Calculated results with some random noise added

4H-SiC, N atom at an interstitial site beside a P atom occupying a C site by approximate HSE06 (remark: N_i can rearrange into a lower defect) → binding energy when E_F lies at mid-gap 0.03 eV
monoclinic HfO2, Sn_Hf substitution beside La at a Hf site by approximate HSE06 → neutral complex dissociation energy 0.65 eV